Compound	Symmetry	Case	Method	Remark	Result
Mg2Al2Pt5O15	C2/m	neutral O vacancy, O-rich	ML-DFT-r2SCAN	-	formation enthalpy 2.47 eV
Ag<sub>8</sub>B<sub>3</sub>Au<sub>8</sub>	C2/c	-	ML-r2SCAN, quasi-harmonic to first order	-	average linear CTE at 300 K (r2SCAN) 17.9 10⁻⁶/K
crystalline BaTaN2 on amorphous HfO2	-	-	ML-DFT-r2SCAN	a learned potential made the glass; this method failed a lab check	Φ<sub>m</sub>,eff 3.40 eV
Ag<sub>2</sub>Al<sub>2</sub>Te<sub>3</sub>Se	C2	-	ML-DFT-HSE06	-	predicted band-gap energy 2.08 eV
a-Si<sub>0.81</sub>Na<sub>0.19</sub>O<sub>1.72</sub>	-	-	ML-r2SCAN with HSE06's shift	a learned potential made the glass; this method failed a lab check	predicted Tauc optical gap 6.71 eV
Cu with Ge in solid solution (600 K)	-	-	ML-DFT-r2SCAN	-	free energy change per solute atom on segregation from the bulk to grain boundaries -0.39 eV
LaScNi<sub>2</sub>Ge<sub>2</sub>	I4	-	ML-DFT-r2SCAN	-	Drude plasma frequency 2.94 eV
MgLa/diamond (111) Schottky contact	-	-	ML-DFT-r2SCAN	-	interfacial energy 2.44 J/m^2
RuAl (110) bonded to GeO<sub>2</sub> (0001) (quartz type)	-	-	ML-r2SCAN+rVV10	this method failed a lab check	interface separation energy 0.59 J/m^2
LiTlSnS<sub>2</sub>	C2/m	-	ML-DFT-r2SCAN	-	r2SCAN-calculated ε<sub>inf</sub> 8.3
K<sub>3</sub>VO<sub>3</sub>S	P2<sub>1</sub>/m	N at the S position	ML-r2SCAN with HSE06 band edges	further charges may be stable	(-/0) level relative to the valence band maximum 2.21 eV
FeLi<sub>3</sub>	P4/mmm	-	ML-DFT-PBEsol	-	intrinsic resistivity at 300 K 17.7 μΩ-cm
Zr<sub>2</sub>AlN	Pmmn	-	ML-DFT-r2SCAN	-	Drude plasma frequency 3.24 eV
Ca<sub>8</sub>AlZn<sub>2</sub>	C2/m	-	ML-DFT-r2SCAN	-	Drude plasma frequency 2.22 eV
CrScF6	R-3	-	ML-r2SCAN+U and HSE06	-	static k value 6.13
TiRhGe<sub>2</sub>	Cmcm	-	ML-DFT-r2SCAN	without LO-TO splitting	top zone-centre optical mode 287 cm⁻¹
FeMnF<sub>6</sub>	R-3	vacant F site	ML-DD-RSH-CAM	further charges may be stable	(-/0) level relative to the valence band maximum 5.22 eV
VFeSb(100) slab	F-43m	-	ML-DFT-r2SCAN	-	ionization potential (IP) 3.85 eV
orthorhombic AlCu4Pr	#42	(100)-oriented surface	ML-DFT-PBEsol	-	work function φ 3.86 eV
Mg<sub>4</sub>TeSe<sub>2</sub>S	R3m	S antisite on the Te site	ML-r2SCAN with HSE06 band edges	further charges may be stable	(-/0) level relative to the valence band maximum 2.45 eV
Pd with Tl in solid solution (650 K)	-	-	ML-DFT-r2SCAN	-	free energy change per solute atom on segregation from the bulk to grain boundaries -0.27 eV
CsLa<sub>2</sub>Ni<sub>7</sub>As<sub>6</sub>	P-4m2	-	ML-DFT-HSE06	-	predicted band-gap energy 0.00 eV
Na2La2Ti3O10	I4/mmm	-	ML-DFT-r2SCAN	-	static k value 119
WMoCuSi2	Imm2	-	ML-DFT-r2SCAN	-	ΔE<sub>f</sub> -0.19 eV per atom